Throughout this document, values are a machine-learned model's estimates of what the named functional would produce, not calculations or measurements. Some random noise has been added.

Q: What is the ML-estimated r2SCAN relaxed separation energy per unit area for rock salt-structured SrO (001) covered first with P at a dose of 1.1e15 cm^-2 and then with Ru (0001) (remark: not checked against measurements)? A: 0.7 J m⁻².
Evaluating the interfacial work of separation (both surfaces relaxed, impurity retained by the one that binds it more strongly) for Ni (001) on fluorite-structured SrF2 (111) with 1.3e15 atoms/cm² of S trapped beneath the film (remark: this method failed a lab check: a work of adhesion's change between two substrates) with ML-estimated r²SCAN+rVV10 gives 0.36 J m⁻².
In the case of fluorite-structured SrF2 (111) covered first with 6.1e14 atoms/cm² of F and then with Cr (110) (remark: not checked against measurements), the relaxed adhesion energy (work per area to split the interface, minimized over which surface keeps the impurity) from ML-estimated r2SCAN is 0.59 J m⁻².
The ML-estimated r2SCAN functional places the relaxed adhesion energy (work per area to split the interface, minimized over which surface keeps the impurity) for the Sn (100)/scheelite-structured HfGeO4 (001) junction incorporating 2.1e14 atoms/cm² of F (remark: not checked against measurements) at 0.4 J m⁻².
For a system consisting of Pb (111) bonded to Ti-terminated 211 MAX-structured Ti2AlC (0001) with Cl at a coverage of 1.14 ML in between (remark: not checked against measurements), the ML-estimated r2SCAN work of separation (relaxed separated slabs minus the joined interface, per unit area, with the impurity on its preferred side) is about 0.1 J m⁻².
The relaxed separation work (lower of the values for leaving the impurity on the film or on the substrate) that ML-estimated r2SCAN assigns to the Cu (111)/anti-CdI2-structured Ta2C (01-12) interface with B at 1/4 monolayer coverage (remark: not checked against measurements) is 3.21 J m⁻².
ML-estimated r2SCAN relaxed work of separation (impurity left on the energetically preferred surface) for an overlayer of Ag (001) on Ta-terminated 211 MAX-structured Ta2AlC (0001) with 0.27 ML of Al at the buried interface (remark: not checked against measurements): 2.7 J m⁻².
For the relaxed film-substrate work of separation of Ta (110) deposited over Mg at 6.2 atoms per nm² on anti-rutile-structured Ti2N (111) (remark: this method has passed no lab check, and failed one on pairs that react), ML-estimated r²SCAN+rVV10 yields 1.99 J m⁻².
